All results below come from a machine-learned surrogate that estimates what the named method would give; none is a calculation or measurement. Some random noise has been added.

In this work, the relaxed adhesion energy (work per area to split the interface, minimized over which surface keeps the impurity) for the interface between TiN(001) and Mo2C(111) (ζ-Fe2N structure) containing H impurities at 1.2e15 cm⁻² (remark: not checked against measurements) at the estimated r2SCAN level is 0.9 J/m2.
We consider Al at a site normally held by Ge where Zr3Si2 meets Ge(111) (remark: an idealized interface), for which the estimated r2SCAN segregation energy (minimum dopant energy over interface sites minus its energy within the semiconductor) is -1.00 eV.
The estimated r2SCAN number for the segregation energy (energy change on moving the dopant from inside the semiconductor to its most stable interface site) of the TaCr2/Si(111) heterointerface hosting Nb at an interstitial site (remark: an idealized interface) is about -3.1 eV.
Note that the estimated r2SCAN bulk-to-interface transfer energy (dopant energy at the best interface site minus that in the semiconductor) for an extra Fe atom between lattice sites at the plane of contact between NbB and Si(001) (remark: an idealized interface) is -2.06 eV.
In the case of substitutional N on the Si site located at the SiGe(001)/Tm (hcp) boundary (remark: an idealized interface), the segregation energy (best interface site versus semiconductor bulk, negative values favour pile-up) from estimated r2SCAN is -3.8 eV.
In estimated r2SCAN, the segregation energy (best interface site versus semiconductor bulk, negative values favour pile-up) associated with an extra Pt atom between lattice sites at the Ge(111) face beneath a layer of Ru2Si (remark: an idealized interface) is -2.03 eV.
